# Properties predicted by machine learning for real and hypothetical materials (not first-principles results)

TiV(P2O7)2 (space group P1)
functional: ML-r²SCAN+U
G-modulus: 44 GPa